Machine-learning estimates, not calculations

formula, functional, remark, work of separation [J/m²]
P6/mmm CoSn(20-21) on Pnnm FeAs2(010), surrogate r2SCAN+rVV10, this method failed a lab check: work of separation, 1.9
P-3m1 PdTe2(0001) on Fm-3m ThP(100), surrogate r2SCAN+rVV10, -, 1.22
Fe(110)/Ti2N(101) stack, surrogate r2SCAN+rVV10, "this method has passed no lab check, and failed one on pairs that react", 3.42
tetragonal Sn(110) grown on cubic LiI(111), surrogate r2SCAN+rVV10, this method failed a lab check: work of separation, 0.3